Surrogate-model predictions

* β-Ga<sub>2</sub>O<sub>3</sub>, migration of the vanadium interstitial, net charge +5: estimated r²SCAN migration barrier 1.1 eV
* TiC [Fm-3m], Cd migration by the vacancy mechanism, rock-salt, on C's site, paired with a vacancy of C: ML-r²SCAN migration barrier 4.89 eV
* ZnS [F-43m], As migration by the vacancy mechanism, zinc-blende, on S's site, paired with a vacancy of S, charge -1: ML-estimated r²SCAN migration barrier 2.54 eV
* Si, vacancy-mediated Ni diffusion on the Si sublattice, doubly negative: ML-estimated r²SCAN migration barrier 1.5 eV
* ZnO, vacancy-mediated K diffusion on the Zn sublattice, triply negative: ML-predicted r²SCAN migration barrier 1.54 eV
* GaN [P63mc], Co migration by the interstitial mechanism, wurtzite, charge 0: ML-r²SCAN migration barrier 0.73 eV
* MgO [Fm-3m], Fe migration by the vacancy mechanism, rock-salt, on Mg's site, paired with a vacancy of Mg, charge -2: surrogate HSE06 migration barrier 1.97 eV
* TiO2 [I41/amd], Mo migration by the interstitial mechanism, anatase, charge +3: estimated HSE06 migration barrier 1.57 eV